| Compound | Symmetry | Theory | Remark | Result |
|---|---|---|---|---|
| Al24Pd9Y4(100) surface | C2/m, #12 | ML-RPBE | - | adsorption energy of CO by RPBE -0.79 eV |
| P2Se7Sr10(010) surface | Pnnm, #58 | ML-DFT-r2SCAN | - | surface energy 0.58 J/m2 |
| CsF4IO(012) surface | Pnma, #62 | ML-DFT-r2SCAN | - | surface energy 0.13 J/m2 |
| Y0.5La0.5ScO3/Ba0.5Sr0.5Zr0.5Ge0.5O3 heterojunction, strained to K0.5Na0.5NbO3 (001) | - | an ML model of a dielectric-dependent hybrid + spin-orbit coupling | this method failed a lab check | electron barrier from the first layer into the second -0.25 eV |
| Mn7MoRh4Ru4 | Pmmm, #47 | ML-DFT-r2SCAN | - | bulk modulus 193 GPa |
| Ca4Cu2O13Sr2Ti2Zr | R-3c, #167 | ML-r²SCAN+U | - | hole mass 6.4 m_e |
| CaSc2Te3(0001) surface | P-3m1, #164 | ML-DFT-r2SCAN | - | work function 2.81 eV |
| Pa2OCl8 | Immm | ML-r²SCAN+rVV10 | - | estimated band gap 2.60 eV |